# A fitted model's guesses for known or invented materials (not calculations)

With ML-r²SCAN, we obtain for orthorhombic HfSi2W(112) surface (space group No. 71) a γ_surf of 2.03 J m-2.